Estimates, from a fitted model

For each compound: ML-estimated bandgap [eV]; ML-estimated dielectric constant; ML-estimated ΔH_f [eV/atom]; ML-estimated shear modulus μ [gigapascals]; ML-estimated melting point [K]
Mg(BO3)2 5.83 4.9 -2.07 48 968
PdOS 1.34 10 -0.54 22 953
ScInS3 2.11 14 -1.45 23 1428
Ba2CaSO6 5.21 14 -2.81 58 1868
CsGdHgS3 3.19 13 -1.49 17 1309
K2AgPS4 2.79 8 -0.86 10 894
In0.32Sc0.68N 2.13 42 -1.44 130 2158
Te0.06PbSe0.94 0.19 290 -0.49 26 1310
Ba3TeS3 2.11 14 -2.06 19 1537
Cd2P0.94N0.06Cl2 2.52 12 -0.88 15 884
RbGe2H3Se6 2.30 8 -0.42 8 569
Li0.3ZnCu1.7SnS4 1.51 10 -0.66 28 1211
Cs0.7K0.3Ta3O8 (Cmcm) 3.90 37 -2.99 56 1894
Pr2Mg6SiS11 3.22 14 -1.75 33 1555
LaGdSSeO (P4/nmm) 2.53 20 -2.98 39 1939
TiSe3 0.53 16 -1.01 23 1248
EuS2 1.57 14 -1.84 33 1607
RbNa7S4 2.84 7.7 -1.28 17 1242
RbSc(TeO3)2 (P63mc, no. 186) 3.90 12 -2.02 21 1246
KInAs2Se7 (P21/c, no. 14) 1.77 14 -0.41 10 724
NaZnGa3H12 5.67 5.6 -0.03 7.3 325
BaNaP3S6 2.69 11 -0.87 12 834
Fe1.6Cu0.4O3 1.52 19 -1.55 60 1564
Sr2Mg0.21Zn0.79TeO6 4.32 15 -2.40 55 1808
Lu3Sc0.8Al0.2O6 5.97 13 -3.88 78 2544
K5NiO2Se (P4/mmm) 1.64 7.4 -1.26 11 1071
Ag5BiSe4 0.63 30 -0.18 14 1006
NaAlSnO4 4.52 9 -2.51 57 1660
Ba4Nb2WO12 3.66 29 -3.07 54 1901
B2Se0.72Te2.28 1.67 9 0.01 15 845
In0.1Ga0.9Te (R3m, no. 160) 1.39 13 -0.50 16 959
VOSe 0.45 19 -1.60 24 1261